# Neural-network predictions for materials that may not exist

Formula; Space group; Theory; Minimum plasma energy ħω_p [eV]
ScPd2Rh2 intermetallic; P4/nmm; ML-r2SCAN meta-GGA; 3.47
CsCuCrTe2Se; P21/m; ML-r²SCAN+rVV10; 0.36
WNiGe8; P-31c; ML-r2SCAN meta-GGA; 1.92
HfRh6Ga5 intermetallic; Cmmm; ML-r2SCAN meta-GGA; 2.87
TiMnAsRh; R3c; ML-r2SCAN meta-GGA; 1.68
nickel palladium rhodium sulfide (NiPd15Rh3S4); R3m; ML-r2SCAN meta-GGA; 1.86
Ta2BeSi; P21/m; ML-r2SCAN meta-GGA; 2.86
calcium iridium oxide (CaIr2O5); P4/mmm; ML-r2SCAN meta-GGA; 1.60
YGa2Al intermetallic; R-3m; ML-r2SCAN meta-GGA; 3.21
Fe5PtGa2 intermetallic; P-4m2; ML-r2SCAN meta-GGA; 5.17
ordered Zr2B6Mo0.5W0.5; P4_2/mmc; ML-r2SCAN meta-GGA; 4.53
Bi2 Pd3 Sr2 Te2 Y6; R-3m; ML-r2SCAN meta-GGA; 1.22
Sc4CuPt3 intermetallic; P-3m1; ML-r2SCAN meta-GGA; 3.85
SrPd3Bi2 intermetallic; C2/m; ML-r2SCAN meta-GGA; 2.42
Au1 Ba2 Ca7 Ga8 Pd2; R3m; ML-r2SCAN meta-GGA; 2.06
ordered Pt3In0.2Al0.8; P4/mmm; ML-r2SCAN meta-GGA; 3.61